Machine-learning estimates for materials that may not exist (not calculations)

crystal & symmetry & system & functional & remark & result \\
\hline
CsRbSiSnTe4 & P21/c, no. 14 & - & ML-r²SCAN+rVV10 & - & bulk modulus 14.3 GPa \\
glassy Se61S39 (at.%) & - & - & an ML model of a learned potential & - & dens. 3.30 g/cm³ \\
Sc2CuZn & Fm-3m & (110) surface & an ML model of the study of adsorption in HSE06+D4 (starting from r²SCAN's structures) & - & HSE06-D4 Ead of F -2.88 eV \\
NiAl(110) contact to single-layer antimonene & - & - & ML-r²SCAN+rVV10 with HSE06 band edges & this method failed a lab check & n-type barrier height 0.67 eV \\
glassy Ta0.92Lu0.08O1.26N0.77 & - & - & ML-r²SCAN with HSE06's shift & a learned potential made the glass; this method failed a lab check & predicted optical band gap (Tauc) 3.35 eV \\
Cu2LiPSe4 & I-4, no. 82 & - & ML-r²SCAN+rVV10 & without LO-TO splitting & ω_max(Γ) 410 cm^-1 \\
BaFe3LaO7 & Cmm2, no. 35 & - & ML-r²SCAN+U & - & elastic shear modulus 40.5 GPa \\
As2CoY6 & P-62m, no. 189 & - & ML-r2SCAN & - & elastic shear modulus 37.6 GPa \\
amorphous N37Ca40La23 & - & - & ML-r2SCAN & a learned potential made the glass; the modulus is about 15% above a fully relaxed glass's & elastic modulus 39.2 GPa \\
Ag4S3Tl (102) surface & P4/mmm, no. 123 & - & ML-PBEsol & - & work function 5.10 eV \\
PrGe2F11 & C222 & - & ML-r2SCAN & - & εs 5.48 \\
CsNbSi3O9 & P-6c2 & - & ML-r2SCAN & - & me* 3.9 m_e \\